Surrogate-model predictions

[ML-estimated r2SCAN+rVV10] ScRh3(111) (Pm-3m) on Lu(0001) (P6_3/mmc): work of separation = 4.22 J/m²
[ML-estimated r2SCAN+rVV10] SrCN2(01-12) (R-3m) on BaSiN2(010) (Cmce): work of separation = 0.51 J/m²